Estimates, from a fitted model

# ML-estimated T_m [K]; ML-estimated enthalpy of formation from the elements [eV/atom]; ML-estimated modulus of compression [GPa]
potassium zirconium chromium sulfide (KZrCrS4): 1433 -1.46 38
CuI2: 649 -0.23 18
aluminum sulfide (AlS3): 832 -0.88 26
Cs5Rb3Pb18 intermetallic: 754 -0.28 15
Hf2Zr intermetallic: 2150 -0.06 100
NbTi2 intermetallic: 1776 -0.03 120
K3Se2: 1028 -1.21 22
NiI5C3O9: 633 -0.78 20
Na2O3Pb: 1320 -1.49 76
tin lead sulfide (Sn4PbS3): 814 -0.41 35
K2NdBr5 (Pnma): 854 -2.16 18
HoCd2 (P6/mmm): 1374 -0.38 62
zirconium selenide (Zr3Se): 1900 -0.85 110
TiPt5: 1899 -0.54 250
Sn9Pt11 intermetallic: 1358 -0.56 150
Lu26Co8In9 intermetallic: 1265 -0.44 71